About these data: all values are estimated by a machine-learned model of the named method and are neither calculated nor measured. Some random noise has been added.

Property: interfacial segregation energy; system: the Nb_i defect at an interface site in the Mo3Si/Si(110) stack (remark: an idealized interface); ML-predicted r2SCAN value: -2.44 eV.
At the ML-predicted r2SCAN level, the dopant segregation energy for the YGa2/Si(001) interface with the S_i defect (remark: an idealized interface) is about -4.6 eV.
For a system consisting of Pd2Ge on Si(111) with interstitial H at the interface (remark: an idealized interface), the ML-predicted r2SCAN interface segregation energy (referenced to the dopant inside the semiconductor, negative if the best interface site attracts it) is -0.5 eV.
For PtSi on Ge(110) with one N atom in place of a host Ge atom at the interface (remark: an idealized interface), ML-predicted r2SCAN gives the interface segregation energy as about -1.7 eV.
Question: For the F interstitial at the SiGe(001) face beneath a layer of Sr (fcc) (remark: an idealized interface), what is the segregation energy per atom (most stable interface position minus a position inside the semiconductor) in ML-predicted r2SCAN? Answer: about -3.9 eV.
